Predictions of a model fitted to DFT for known or invented materials (not first-principles results)

When Mg2ZnTeO6 (R3) (at T = 300 K) is calculated with ML-r²SCAN, the volumetric heat capacity at constant volume is 2.9 MJ/(m³ K).
We ran ML-r²SCAN on YGaAl2O6 (C2/c) (at 300 K) and found that its volumetric heat capacity at constant volume is 2.6 MJ/(m³ K).
We ran ML-r²SCAN+rVV10 on Sr9Cu2NiO12 (P212121) (at 300 K) and found that its volumetric heat capacity at constant volume is 2.4 MJ/(m³ K).
When TiSb2O5 (P63/m) (at 300 K) is calculated with ML-r²SCAN+U, the volumetric heat capacity at constant volume is 2.0 MJ/(m³ K).
We ran ML-r²SCAN on Sr2MnRuO6 (P21/c) (at 300 K) and found that its volumetric heat capacity at constant volume is 2.8 MJ/(m³ K).
We ran ML-r²SCAN+rVV10 on C6H12MnN8O4 (P-1) (at T = 300 K) and found that its volumetric heat capacity at constant volume is 2.0 MJ/(m³ K).
When TiB12C2 (Imma) (at T = 300 K) is calculated with ML-r²SCAN, the volumetric heat capacity at constant volume is 2.6 MJ/(m³ K).
When CuZnAsO4 (Imma) (at 300 K) is calculated with ML-r²SCAN, the volumetric heat capacity at constant volume is 2.9 MJ/(m³ K).